Surrogate-model predictions

According to ML-r2SCAN+rVV10, tetragonal Nb5Te4(100)/rhombohedral Bi2Te2S(0001) (remark: this method failed a lab check: work of separation) has an interfacial work of separation of 0.18 J/m2.
According to ML-r2SCAN+rVV10, cubic Ca(100)/hexagonal Ta2GaC(0001) has an interfacial work of separation of 2.25 J/m2.
At the ML-r2SCAN+rVV10 level, fluorite-type DyH2(111)/palmierite-type Ba3V2O8(0001) (remark: this method failed a lab check: work of separation) shows an interfacial work of separation of 0.41 J/m2.
According to ML-r2SCAN+rVV10, cubic BaZrO3(110)/orthorhombic Sr2SnS4(100) has an interfacial work of separation of 0.95 J/m2.
At the ML-r2SCAN+rVV10 level, tetragonal Mo2N(001)/tetragonal BaNb7O9(001) shows an interfacial work of separation of 2.82 J/m2.
At the ML-r2SCAN+rVV10 level, tetragonal MoSi2(001)/rhombohedral IrF3(10-11) (remark: this method failed a lab check: work of separation) shows an interfacial work of separation of 3.12 J/m2.
At the ML-r2SCAN+rVV10 level, Sc(0001) on TiO2-ended SrTiO3(001) (cubic perovskite structure) (remark: this method failed a lab check: a work of adhesion's change between two substrates) shows an interfacial work of separation of 2.87 J/m2.
At the ML-r2SCAN+rVV10 level, Sr(001) on N-ended TaN(0001) (tungsten carbide structure) (remark: this method has passed no lab check, and failed one on pairs that react) shows an interfacial work of separation of 3.38 J/m2.
At the ML-r2SCAN+rVV10 level, orthorhombic GdScO3(001)/tetragonal ZnF2(100) shows an interfacial work of separation of 2.3 J/m2.
According to ML-r2SCAN+rVV10, tetragonal WSi2(101)/orthorhombic KO(111) (remark: this method failed a lab check: work of separation) has an interfacial work of separation of 0.68 J/m2.
According to ML-r2SCAN+rVV10, tetragonal Ir3Si(101)/cubic Ir(100) has an interfacial work of separation of 5.27 J/m2.
At the ML-r2SCAN+rVV10 level, orthorhombic CsS(101)/orthorhombic AlGaN2(100) [wurtzite (11-20)] shows an interfacial work of separation of 0.44 J/m2.
At the ML-r2SCAN+rVV10 level, Fd-3m HfMo2(110) on Fm-3m KBr(110) (remark: this method failed a lab check: work of separation) shows an interfacial work of separation of 0.68 J/m2.
According to ML-r2SCAN+rVV10, Pm-3n W(110) on C2/c Ta6S(10-1) has an interfacial work of separation of 5.79 J/m2.
According to ML-r2SCAN+rVV10, P42/mnm V8N(100) on Fm-3m LaBi(100) has an interfacial work of separation of 2.27 J/m2.
According to ML-r2SCAN+rVV10, B2 TmTl(111)/rhombohedral Y2C(0001) has an interfacial work of separation of 1.99 J/m2.